Estimates for ideal, clean interfaces

ML-r2SCAN+rVV10 run on Cu3Al(100) on top of Ca4As2O(103) (remark: this method failed a lab check: work of separation) finished: work of separation = 1.8 J/m²
ML-r2SCAN+rVV10 run on Bi2Ru2O7(100) on top of MgS(100) (remark: this method failed a lab check: work of separation) finished: work of separation = 1 J/m²